Surrogate-model predictions

Task: estimate the ML-r2SCAN+rVV10 result for Cmcm ZrSi(010)/I4/mcm Mo$_2$B(101).
Answer: work of separation 3.82 J/m²